Compound	Symmetry	Method	Remark	Result
crystalline VWC₂ gate electrode on Al₂O₃	-	ML-DFT-r2SCAN	a learned potential made the glass; this method failed a lab check	effective work function 4.27 eV
monoclinic SrNi₃As₂ (112̄) surface	No. 12	ML-DFT-r2SCAN	-	work function 3.77 eV